Calculated results with some random noise added

1. monoclinic HfO₂, Sn–O defect pair (Sn_{Hf}–Oᵢ): approximate DFT-HSE06 pairing energy (positive = bound) for (Sn_{Hf}–Oᵢ)⁰ formed from Sn_{Hf}⁰ + Oᵢ⁰ -0.09 eV
2. ordered Hf₀.₅Zr₀.₅O₂ in Pc, Ga–Si defect pair (Ga_{Hf}–Si_{Hf}), an ordered alloy: approximate DFT-HSE06 pairing energy (positive = bound) for (Ga_{Hf}–Si_{Hf})⁰ formed from Ga_{Hf}⁻¹ + Si_{Hf}⁺¹ 0.74 eV
3. ZB GaAs, Cu–Zn defect pair (Cu_{Ga}–Zn_{Ga}): approximate DFT-HSE06 pairing energy (positive = bound) for (Cu_{Ga}–Zn_{Ga})⁰ formed from Cu_{Ga}⁰ + Zn_{Ga}⁻¹ + h⁺ 0.34 eV
4. C in Fd-3m, P–C defect pair (P_{C}–Cᵢ): approximate DFT-HSE06 (remark: the host may rearrange around P_C–C_i(-1)) pairing energy (positive = bound) for (P_{C}–Cᵢ)⁻¹ formed from P_{C}⁰ + Cᵢ⁻¹ 5.95 eV
5. bixbyite In₂O₃, N–H defect pair (N_{O}–Hᵢ): approximate DFT-HSE06 pairing energy (positive = bound) for neutral pair from neutral constituents 1.58 eV
6. α-Al2O3 in R-3c, Hf on Al's site next to Zn on Al's site: approximate DFT-HSE06 pairing energy (positive = bound) for (Hf_{Al}–Zn_{Al})⁺² formed from Hf_{Al}⁺¹ + Zn_{Al}⁺¹ -0.18 eV
7. ZrSiO₄ in I4₁/amd, N–N defect pair (N_{O}–N_{O}): approximate DFT-HSE06 pairing energy (positive = bound) for (N_{O}–N_{O})⁺¹ formed from N_{O}⁰ + N_{O}⁺¹ 2.21 eV
8. alpha-Ge, C–S defect pair (C_{Ge}–S_{Ge}): approximate DFT-HSE06 pairing energy (positive = bound) for (C_{Ge}–S_{Ge})⁺¹ formed from C_{Ge}⁰ + S_{Ge}⁺¹ 0.75 eV
9. monoclinic ZrO₂ in P2₁/c, Sr–Sr defect pair (Sr_{Zr}–Sr_{Zr}): approximate DFT-HSE06 (remark: the host may rearrange around Sr_Zr–Sr_Zr(-2); the host may rearrange around Sr_Zr(0)) pairing energy (positive = bound) for (Sr_{Zr}–Sr_{Zr})⁻² formed from Sr_{Zr}⁻² + Sr_{Zr}⁰ 1.39 eV
10. rhombohedral LaAlO₃ in R-3c, H–H defect pair (Hᵢ–Hᵢ): approximate DFT-HSE06 pairing energy (positive = bound) for neutral pair from neutral constituents 4.19 eV
11. A-type La₂O₃, Hf–Hf defect pair (Hf_{La}–Hf_{La}): approximate DFT-HSE06 pairing energy (positive = bound) for (Hf_{La}–Hf_{La})⁻² formed from Hf_{La}⁻¹ + Hf_{La}⁻¹ 0.16 eV
12. zircon-type HfSiO₄, P–vacancy defect pair (P_{Si}–V_{O}): approximate DFT-HSE06 pairing energy (positive = bound) for (P_{Si}–V_{O})⁺³ formed from P_{Si}⁺¹ + V_{O}⁺² -0.26 eV
13. wurtzite GaN in P63mc, F on N's site next to F on N's site: approximate DFT-HSE06 pairing energy (positive = bound) for n-type limit, EF = Ec 1.22 eV
14. cubic InP in F-43m, C–C defect pair (C_{P}–C_{P}): approximate DFT-HSE06 pairing energy (positive = bound) for (C_{P}–C_{P})⁺² formed from C_{P}⁻¹ + C_{P}⁻¹ + 4 h⁺ 2.87 eV
15. MgO in Fm-3m, Ti on Mg's site next to interstitial H: approximate DFT-HSE06 pairing energy (positive = bound) for neutral pair from neutral constituents 2.21 eV
16. wurtzite ZnO in P63mc, N on O's site next to Si on Zn's site: approximate DFT-HSE06 (remark: the host may rearrange around N_O(+3)) pairing energy (positive = bound) for p-type limit, EF = Ev -1.14 eV
17. 2H-WS2 in P63/mmc, O on S's site next to Re on W's site: approximate DFT-HSE06 (remark: the donor level of Re_W is probably too deep) pairing energy (positive = bound) for neutral pair from neutral constituents -0.36 eV
18. α-quartz GeO2 in P3121, P on Ge's site next to interstitial H: approximate DFT-HSE06 (remark: the host may rearrange around P_Ge–H_i(0)) pairing energy (positive = bound) for neutral pair from neutral constituents 2.76 eV
19. β-Ga2O3 in C2/m, Li on Ga's site next to S on O's site: approximate DFT-HSE06 pairing energy (positive = bound) for n-type limit, EF = Ec 0.33 eV
20. zinc-blende Si₀.₅Ge₀.₅ in F-43m, P–Sb defect pair (P_{Ge}–Sb_{Si}), an ordered alloy: approximate DFT-HSE06 pairing energy (positive = bound) for neutral pair from neutral constituents 0.87 eV
21. 4H-SiC in P63mc, F on C's site next to a vacancy of C: approximate DFT-HSE06 pairing energy (positive = bound) for p-type limit, EF = Ev -1.82 eV
22. InGaZnO₄ in P2/m, Hf–vacancy defect pair (Hf_{In}–V_{Ga}), an ordered alloy: approximate DFT-HSE06 (remark: Hf_In–v_Ga(+2) can rearrange into a lower defect; the host may rearrange around Hf_In–v_Ga(+2); Hf_In–v_Ga can rearrange into a lower defect; the host may rearrange around v_Ga(0); v_Ga can rearrange into a lower defect) pairing energy (positive = bound) for (Hf_{In}–V_{Ga})⁺² formed from Hf_{In}⁺¹ + V_{Ga}⁰ + h⁺ 0.74 eV
23. diamond cubic Si, Au–Se defect pair (Au_{Si}–Se_{Si}): approximate DFT-HSE06 pairing energy (positive = bound) for (Au_{Si}–Se_{Si})⁺¹ formed from Au_{Si}⁰ + Se_{Si}⁺¹ 1.84 eV
24. fluorite CaF₂, Y–vacancy defect pair (Y_{Ca}–V_{F}): approximate DFT-HSE06 pairing energy (positive = bound) for (Y_{Ca}–V_{F})⁺¹ formed from Y_{Ca}⁺¹ + V_{F}⁰ -0.03 eV
25. bixbyite Y₂O₃, oxygen divacancy (V_{O}–V_{O}): approximate DFT-HSE06 pairing energy (positive = bound) for (V_{O}–V_{O})⁺³ formed from V_{O}⁺¹ + V_{O}⁺² -0.07 eV
26. alpha-quartz SiO2 in P3221, C on O's site next to a vacancy of O: approximate DFT-HSE06 (remark: C_O–v_O(0) has rearranged away from the named sites) pairing energy (positive = bound) for (C_{O}–V_{O})⁰ formed from C_{O}⁰ + V_{O}⁰ 1.03 eV
27. zinc-blende ZnS in F-43m, Ag on Zn's site next to Al on Zn's site: approximate DFT-HSE06 pairing energy (positive = bound) for (Ag_{Zn}–Al_{Zn})⁰ formed from Ag_{Zn}⁻¹ + Al_{Zn}⁺¹ 0.29 eV
28. tetragonal SrTiO₃, Al–vacancy defect pair (Al_{Ti}–V_{Sr}): approximate DFT-HSE06 (remark: sensitive to the host's soft mode; the perfect host can distort, which the reference lacks) pairing energy (positive = bound) for (Al_{Ti}–V_{Sr})⁻³ formed from Al_{Ti}⁻¹ + V_{Sr}⁻² -0.33 eV